* triclinic C8H14N2O7 (P-1, No. 2): ML-r2SCAN+rVV10 hole DOS effective mass 10 m₀
* PdFeSi4O10 (P4/ncc): ML-r2SCAN+U shifted to the HSE06 gap direct optical absorption onset E_onset at 10 μm⁻¹ 5.1 eV